Surrogate-model predictions

| crystal | space group | case | theory | result |
|---|---|---|---|---|
| Th2Np2N7 | P-1 | - | ML-DFT-r2SCAN | isotopically pure average lattice thermal conductivity at 300 K (r2SCAN, BTE) 5.8 W m⁻¹ K⁻¹ |
| Pr2Te4S11 | C2/c | at 300 K | ML-DFT-r2SCAN | lattice thermal conductivity without isotope scattering 0.86 W m⁻¹ K⁻¹ |